At the ML-r2SCAN level, a NbC/GaN(0001) stack shows an interfacial energy per unit area (γ_int) of -0.08 J/m^2. According to ML-r2SCAN, the Sr2CaAl2P4 (1 3 1) surface [C2/m, #12] has a valence band maximum below the vacuum level of 3.96 eV. According to ML-r2SCAN with HSE06's shift, amorphous silicon magnesium phosphorus oxide (Si0.67Mg0.26P0.07O1.775) (remark: a learned potential made the glass; this method failed a lab check) has a predicted Tauc band gap of 6.59 eV. At the ML-HSE06 level, the BiTeBr (0001) surface [P3m1, #156] (from the bulk band edges) shows a valence band maximum below the vacuum level of 6.35 eV. According to ML-r2SCAN, LiGa17Te7S11 [Cmc2_1, #36] has an electronic dielectric permittivity εel (r2SCAN meta-GGA) of 7.08. According to ML-r2SCAN+rVV10, Y14Sc3As8Se9 [P2] has an average linear thermal expansion coefficient at room temperature of 10.5 ×10⁻⁶ K⁻¹. According to ML-r2SCAN, La24Al2Pt3Au4 [C2/m] has a predicted E_gap of 0.00 eV. According to ML-r2SCAN, Ca4Zn3As2P2 [Cmc21] has a rigidity modulus of 40.4 GPa. At the ML model of a dielectric-dependent hybrid + SOC level, Sr0.5Ca0.5HfO3/SrSn0.5Ti0.5O3 on NdScO3(001) (remark: this method failed a lab check) shows a conduction band offset Ec(second layer) − Ec(first layer) of -1.16 eV. According to ML-r2SCAN, Co2MnAl [P4/mmm] has a rigidity modulus of 117 GPa. According to ML-r2SCAN, from the Fermi surface, NaHfS2 [R3m, #160] has a mean plasma frequency of 3.62 eV. According to ML-r2SCAN, a HfRu/CdSe(0001) stack has an interfacial energy per unit area (γ_int) of 0.54 J/m^2. At the ML-r2SCAN+rVV10 with HSE06 band edges level, a BaTe(100)/Rb2TeCl6(100) stack shows a valence band offset Ev(film) − Ev(substrate) of 1.98 eV. According to ML-r2SCAN, Mg and Sr on each other's sites in MgSr3Ti4O12 [P4/mmm, #123] (charge: 0) has a formation energy of a close antisite pair of 2.56 eV. At the ML-r2SCAN level, Sc2AlGe3 [Pnma, #62] shows a rigidity modulus of 49 GPa. According to ML-r2SCAN+rVV10, a-Si30.3B8.4Al3.4O17.4N40.6 (remark: a learned potential made the glass) has a Young's modulus of 190 GPa.